Predictions of a model fitted to DFT (not calculations):

* (001) Hf1 Nb1 Ti1 Zr1 surface in P4mm: ML-DFT (r2SCAN) surface energy 1.58 J/m²
* B2 Co1 Cr2 in P4/mbm: ML-DFT (r2SCAN) plasma frequency 2.91 eV
* ordered Ga0.625Al0.375As in P-4, aluminum on the arsenic site (Al(As)): ML-hybrid DFT (HSE06) (remark: further charges may be stable) transition level above valence band (0/-1) 0.65 eV
* Cmcm KCuO2(010) on Fm-3m ZrO2(110), fit 3: ML-r2SCAN+rVV10 (remark: this method failed a lab check) work of separation 0.77 J/m²
* amorphous SiO2/HfO2 with a mixed-oxide dipole layer (50% Po, 50% Pr): ML-DFT (r2SCAN) (remark: a learned potential made the glass; this method failed a lab check; the HfO2 is largely crystalline) threshold shift -0.793 V
* Ca2Mg2Sn in C2/c, (22-1) surface: ML-DFT (r2SCAN) work function 3.37 eV
* Ta2NbSi in P42/n, (210) surface: ML-DFT-PBEsol surface energy 2.81 J/m²
* Ag4 Si4 Sr3 in Immm: ML-DFT (r2SCAN) plasma frequency 3.92 eV
* Cs1 O1 S2 U1 in P21/m: ML-r2SCAN+rVV10 mean electron mass 18.3 electron masses
* In2 Ir1 Sr6 in P3m1: ML-DFT (r2SCAN) bulk modulus 22.1 GPa
* 1L-BiOCl/TaN(110) interface: ML-r2SCAN+rVV10 unrelaxed work of separation 2.50 J/m²
* Hf9Zn6Ag12TePt7 in C2/m: ML-r2SCAN+rVV10, quasi-harmonic to first order mean linear thermal expansion at 300 K by r2SCAN 11.3 10⁻⁶/K